Estimates, from a fitted model

For each compound: ML-estimated cell parameter c [ångströms]; ML-estimated Debye temperature [K]
Ti0.032B1.87Mo0.768C0.13 (P6/mmm, #191): 6.3 796
CoH4NF4 (P42/mbc, #135): 8.7 388
Dy2InSi2 (P4/mbm, #127): 4.25 291
LaTeS (P4/nmm, #129): 9.5 252
PrAl8Ga4 (I4/mmm, #139): 10.4 370
Tb2NCl3 (I41/a, #88): 10.4 246
Al4.266Bi0.474Mg1.83Na1.14O12Si1.23 (P63/m, #176): 8.4 604
NdBr0.03I0.97O (P4/nmm, #129): 9.7 205